Machine-learning estimates.

When the (101) orthorhombic C<sub>9</sub>H<sub>8</sub>S<sub>3</sub> surface [No. 19] is calculated with ML-r2SCAN+rVV10, the ionisation energy is 5.02 eV. We ran ML-r2SCAN+U+rVV10 on the (010) surface of monoclinic cadmium chromium oxide (CdCrO<sub>4</sub>) [No. 13] and found that its ionisation energy is 7.35 eV.